Machine-learning estimates, not calculations

Compound & Space group & Case & Theory & Result \\
\hline
rutile O$_2$Ti & P4$_2$/mnm & Na–O complex (Na$_\text{Ti}$–O$_\text{i}$) & estimated HSE06 & pair binding energy (Na$_\text{Ti}$′ + O$_\text{i}^{••}$ -> (Na$_\text{Ti}$–O$_\text{i}$)$^{•}$, positive means attraction) 0.89 eV \\
diamond cubic Si & Fd-3m & As on Si's site next to interstitial vanadium (V, which isn't a vacancy) & ML-predicted HSE06 & pair binding energy (Fermi level at the conduction band minimum, positive means attraction) 0.49 eV \\
AlN & - & La–Li complex (La$_\text{Al}$–Li$_\text{Al}$) & ML-HSE06 & pair binding energy (La$_\text{Al}^{×}$ + Li$_\text{Al}$′ -> (La$_\text{Al}$–Li$_\text{Al}$)′, positive means attraction) 0.54 eV \\
HfZrO4 & Pc & C on Hf's site next to I on O's site, an ordered alloy & ML-estimated HSE06 & pair binding energy (C$_\text{Hf}^{••}$ + I$_\text{O}^{•••}$ -> (C$_\text{Hf}$–I$_\text{O}$)$^{•••••}$, positive means attraction) 3.18 eV \\
beta-Ga$_2$O$_3$ & - & Mo–Se complex (Mo$_\text{Ga}$–Se$_\text{O}$) & ML-predicted HSE06 & pair binding energy (Mo$_\text{Ga}^{•••}$ + Se$_\text{O}^{••}$ -> (Mo$_\text{Ga}$–Se$_\text{O}$)$^{•••••}$, positive means attraction) -1.45 eV \\
rutile GeO$_2$ & P4$_2$/mnm & Mg–Sc complex (Mg$_\text{Ge}$–Sc$_\text{Ge}$) & ML-predicted HSE06 & pair binding energy (Mg$_\text{Ge}^{×}$ + Sc$_\text{Ge}$′ -> (Mg$_\text{Ge}$–Sc$_\text{Ge}$)′, positive means attraction) 0.65 eV \\
zinc-blende SiGe & F-43m & interstitial N next to interstitial Na, an ordered alloy & ML-HSE06 & pair binding energy (neutral defects, positive means attraction) 1.44 eV \\
hexagonal La$_2$O$_3$ & - & Be–Hf complex (Be$_\text{La}$–Hf$_\text{La}$) & estimated HSE06 & pair binding energy (Be$_\text{La}^{•}$ + Hf$_\text{La}^{•}$ -> (Be$_\text{La}$–Hf$_\text{La}$)$^{••}$, positive means attraction) 0.43 eV \\
cubic CaF$_2$ & - & Mg–H complex (Mg$_\text{Ca}$–H$_\text{i}$) & surrogate HSE06 & pair binding energy (Mg$_\text{Ca}^{×}$ + H$_\text{i}^{•}$ -> (Mg$_\text{Ca}$–H$_\text{i}$)$^{•}$, positive means attraction) 0.43 eV \\
4H-SiC & P63mc & As on Si's site next to Pt on C's site & ML-estimated HSE06 & pair binding energy (As$_\text{Si}^{•}$ + Pt$_\text{C}^{••}$ -> (As$_\text{Si}$–Pt$_\text{C}$)$^{•••}$, positive means attraction) -0.57 eV \\
rhombohedral LaAlO3 & R-3c & Sn on La's site next to interstitial C & surrogate HSE06 & pair binding energy (Fermi level in the middle of the gap, positive means attraction) 0.97 eV \\
polar orthorhombic HfO$_2$ & Pca2$_1$ & Cr–H complex (Cr$_\text{i}$–H$_\text{i}$) & ML-predicted HSE06 & pair binding energy (Cr$_\text{i}^{••••}$ + H$_\text{i}^{•}$ -> (Cr$_\text{i}$–H$_\text{i}$)$^{•••••}$, positive means attraction) -0.47 eV \\
2H-MoS$_2$ & - & Na–Te complex (Na$_\text{Mo}$–Te$_\text{S}$) & ML-estimated HSE06 & pair binding energy (Fermi level at the valence band maximum, positive means attraction) 1.04 eV \\
InP & - & N–Nb complex (N$_\text{P}$–Nb$_\text{In}$) & estimated HSE06 & pair binding energy (N$_\text{P}^{×}$ + Nb$_\text{In}^{•}$ -> (N$_\text{P}$–Nb$_\text{In}$)$^{•}$, positive means attraction) 0.14 eV \\
β-N$_4$Si$_3$ & - & Si–Li complex (Si$_\text{N}$–Li$_\text{i}$) & estimated HSE06 & pair binding energy (Si$_\text{N}$′ + Li$_\text{i}^{•}$ -> (Si$_\text{N}$–Li$_\text{i}$)$^{×}$, positive means attraction) 1.12 eV \\
α-SnO & P4/nmm & Fe on Sn's site next to Ge on Sn's site & ML-estimated HSE06 & pair binding energy (Fermi level at the conduction band minimum, positive means attraction) -0.01 eV \\